Estimates, from a fitted model

Typical value at room temperature, ML-estimated band gap of In1.65K0.1Se2.9: 1.7 eV